Estimated by a model fitted to DFT

Crystal, Theory, Work of separation [J/m²]
indium phosphide (100) deposited on cadmium tin arsenide (100), surrogate r2SCAN+rVV10, 1.37
P63mc GaN(11-20) on I4mm BaSrTi2O6(100) [perovskite (110)], surrogate r2SCAN+rVV10, 1.19